{"formula": "(31-1)-oriented ZrCu₂Au₂Se₅ surface", "sg": "C2/m", "case": "from the bulk band edges", "xc": "ML-hybrid DFT (HSE06)", "valence band maximum below the vacuum level [eV]": 5.57}
{"formula": "Bi₂Au₉La", "sg": "R-3m", "xc": "ML-DFT (r2SCAN)", "enthalpy of formation [eV per atom]": -0.22}
{"formula": "Mn₂P₇Ir₃Rh₉", "sg": "P-6", "xc": "ML-DFT (r2SCAN)", "modulus of rigidity (G) [GPa]": 73}
{"formula": "amorphous La₀.₂₇As₀.₁₄Te₀.₅₉", "xc": "ML-r2SCAN+rVV10", "remark": "a learned potential made the glass", "formation energy [eV per atom]": -0.84}
{"formula": "RhF₃", "sg": "R-3c", "case": "S substitutional on F", "xc": "ML-r2SCAN with HSE06 band edges", "remark": "further charges may be stable", "(+/0) charge transition level above the VBM [eV]": 0.91}
{"formula": "Ba₂Bi₂O₅(100) on a WSe₂(0001) substrate", "xc": "ML-r2SCAN+rVV10", "remark": "this method failed a lab check", "interfacial work of separation [J/m2]": 0.28}
{"formula": "Ga₅CuSe₈", "sg": "P-42m", "xc": "ML-r2SCAN+rVV10", "hole mass [m₀]": 1.14}
{"formula": "Pt₂MnCa", "sg": "P4/mmm", "xc": "ML-DFT (r2SCAN)", "enthalpy of formation [eV per atom]": -0.78}
{"formula": "interface of LaYO₃ with PbZrO₃, coherently strained to (001)-oriented CaSnO₃", "xc": "an ML model of a dielectric-dependent hybrid+SOC", "remark": "this method failed a lab check", "ΔEc (PbZrO₃ relative to LaYO₃) [eV]": -2.86}
{"formula": "MgSe(100)/Cu₃VSe₄(100) interface", "xc": "ML-r2SCAN+rVV10 with HSE06 band edges", "ΔEv (MgSe relative to Cu₃VSe₄) [eV]": -0.18}
{"formula": "interface of Al₀.₁₈₇₅Ga₀.₈₁₂₅P with AlAs₀.₃₁₂₅P₀.₆₈₇₅, coherently strained to (110)-oriented Ge", "xc": "ML-HSE06+SOC", "remark": "this method failed a lab check", "ΔEc (AlAs₀.₃₁₂₅P₀.₆₈₇₅ relative to Al₀.₁₈₇₅Ga₀.₈₁₂₅P) [eV]": -0.21}
{"formula": "Cd₃MnTe₄", "sg": "P-43m", "case": "neutral Cd-site vacancy, cadmium chemical potential at its upper limit", "xc": "ML-r2SCAN+rVV10", "E_form [eV]": 2.68}